Calculated results with some random noise added

Si, Sb on the Si site paired with a Si vacancy, q = +1, diamond-cubic by approximate r2SCAN → rate-limiting migration barrier (in all three dimensions) 1.49 eV
wurtzite AlN, Be_Al-Zr_Al pair by approximate HSE06 → fixed-charge binding energy (q = -1) 0.24 eV
4H-SiC in P63mc, nearest-neighbor pair of a missing C atom and a Ga atom occupying a Si site by approximate HSE06 → transition level above valence band (0/-1) 2.89 eV
monoclinic ZrO2 in P21/c, carbon on the oxygen site paired with a Mg_Zr substitution by approximate HSE06 (remark: the host may rearrange around C_O–Mg_Zr(+6); C_O–Mg_Zr(+6) may not be converged) → +6/+4 thermodynamic level (from VBM) 0.68 eV
alpha-quartz SiO2, nearest-neighbor pair of Ga replacing a Si atom and C on the O site by approximate HSE06 (remark: C_O–Ga_Si(-3) may not be converged; C_O–Ga_Si can rearrange into a lower defect) → reaction energy gain for C_O(-2) + Ga_Si(-1) → C_O–Ga_Si(-3) -1.07 eV
β-Ga2O3, Be_Ga-Ca_Ga complex by approximate HSE06 (remark: the host may rearrange around Be_Ga–Ca_Ga(+1)) → binding energy of the +1 complex 1.44 eV
sinoite (Si2N2O), missing Si atom beside a F_O substitution by approximate HSE06 (remark: F_O–v_Si(-3) may not be converged) → -2/-3 charge-state transition energy above the VBM 3.3 eV
baddeleyite-type HfO2, W on the Hf sublattice and a single Zr atom replacing Hf on neighbouring sites by approximate HSE06 → E(+1/0) − E_VBM 3.29 eV
wurtzite ZnO, Cu_Zn-Ga_Zn pair by approximate HSE06 → transition level above valence band (+1/0) 2.5 eV
MgO in Fm-3m, first-neighbour pair formed by Na substituting for Mg and one Na atom in place of a host Mg atom by approximate HSE06 → binding energy of the complex formed via Na_Mg(-1) + Na_Mg(-1) → Na_Mg–Na_Mg(-2) -0.22 eV
β-Si3N4, O substituting for N paired with P on the Si site by approximate HSE06 (remark: the host may rearrange around O_N(0)) → binding energy of the neutral pair 3.86 eV
bulk 2H-WS2, nearest-neighbour configuration of Cl occupying one S site and a single O atom replacing S by approximate HSE06 → binding energy evaluated at mid-gap 0.16 eV
bulk 2H-WSe2, nearest-neighbour configuration of interstitial H and the O-on-Se substitution by approximate HSE06 → binding energy associated with O_Se(0) + H_i(0) → O_Se–H_i(0) 0.19 eV
bixbyite Sc2O3, Sc vacancy by approximate HSE06 (remark: the host may rearrange around v_Sc(+2); the host may rearrange around v_Sc(+1); a lower state of v_Sc(+2) may be missing) → thermodynamic +2/+1 level above the valence band 0.97 eV
2H-MoS2, interstitial H paired with substitutional W on the Mo site at nearest-neighbour distance by approximate HSE06 → complex binding energy with E_F at the conduction band's bottom -0.11 eV
wurtzite GaN in P63mc, one C atom in place of a host N atom next to Ca occupying one Ga site by approximate HSE06 (remark: C_N–Ca_Ga(+4) may not be converged; the host may rearrange around C_N(+3)) → reaction energy gain for C_N(+3) + Ca_Ga(+1) → C_N–Ca_Ga(+4) 3.86 eV
Al2O3 in R-3c, S_int, q = -2, corundum by approximate r2SCAN → long-range migration barrier (in all three dimensions) 2.49 eV
zinc-blende SiGe, Ge vacancy and a single H interstitial side by side, an ordered alloy by approximate HSE06 (remark: v_Ge–H_i(-1) can rearrange into a lower defect; v_Ge–H_i(-2) can rearrange into a lower defect) → ε(-1/-2) − E_V 0.61 eV
SnO in P4/nmm, Cu atom at an interstitial site, q = +1, tetragonal by approximate HSE06 → rate-limiting migration barrier (within the (0 0 1) plane) 0.47 eV
rutile SnO2, substitutional Sb on the Sn site immediately neighbouring Sb at a site normally held by Sn by approximate HSE06 → binding energy of the neutral pair -0.38 eV
zinc-blende GaP in F-43m, nearest-neighbor pair of a Zn atom occupying a Ga site and Cd at a Ga site by approximate HSE06 → binding energy with the Fermi level at mid-gap -0.36 eV
InP in F-43m, migration of interstitial Mg, zinc-blende, charge +2 by approximate r2SCAN → migration barrier (in all three dimensions) 0.4 eV
hafnon, HfSiO4, mobile interstitial H [-1] by approximate r2SCAN → rate-limiting migration barrier (in all three dimensions) 0.81 eV
ZB GaAs, nearest-neighbor pair of a vacant As site and Mg at a Ga site by approximate HSE06 → transition level above valence band (-1/-2) 0.9 eV
Hf0.5Zr0.5O2 in hafnia's polar orthorhombic form, with Hf and Zr in alternate (001) planes, F_O-O_i pair by approximate HSE06 (remark: the host may rearrange around F_O–O_i(+2)) → binding energy for F_O(+1) + O_i(+1) → F_O–O_i(+2) 0.1 eV
LaAlO3 in R-3c, migration of interstitial Br, rhombohedral, charge -1 by approximate r2SCAN → migration barrier (in all three dimensions) 1.31 eV
germanium, Au interstitial [+1] by approximate r2SCAN → activation energy for migration (in all three dimensions) 0.66 eV
wurtzite BeO, complex of Li at a Be site and a H atom at an interstitial site by approximate HSE06 → fixed-charge binding energy (q = -2) -0.62 eV
fluorite CaF2, Na_Ca-Y_Ca pair by approximate HSE06 → CBM-referenced depth of ε(+1/0) 8.92 eV
zinc-blende BAs, complex of the H interstitial and substitutional Si on the B site at nearest-neighbour separation by approximate HSE06 → binding energy evaluated at the valence band's top -0.26 eV